Surrogate-model predictions

{"compound": "wurtzite ZnO", "system": "interstitial C atom and the Ag-on-Zn substitution on neighbouring sites", "method": "ML-predicted HSE06", "pair binding energy at total charge +1 [eV]": 1.7}
{"compound": "o-HfO2", "space_group": "Pca21", "system": "single Ni interstitial in the first coordination shell of the Fe interstitial", "method": "surrogate HSE06", "binding energy (positive if they attract) (Fe_i(0) + Ni_i(-1) → Fe_i–Ni_i(-1)) [eV]": 0.54}